Surrogate-model predictions for possibly hypothetical materials (not calculations):

We ran ML-HSE06 + spin-orbit coupling on the Sn/ZnTe heterojunction, strained to InP (001) and found that its estimated E_g(Sn) is 0.402 eV.
When the GaAsSb (Sb content 62.5%)/Al0.8125Ga0.1875As0.5Sb0.5 heterojunction, strained to AlAs (001) is calculated with ML-HSE06 + spin-orbit coupling, the estimated E_g(GaAs0.375Sb0.625) is 0.72 eV.
When the InAlP (In content 87.5%)/In0.25Al0.625Ga0.125P heterojunction, strained to GaAs (001) is calculated with ML-HSE06 + spin-orbit coupling, the estimated E_g(In0.875Al0.125P) is 1.71 eV.
When the ZnO/InAlN (In content 18.75%) heterojunction, strained to GaN (0001) is calculated with ML-HSE06 + spin-orbit coupling, the estimated E_g(ZnO) is 2.47 eV.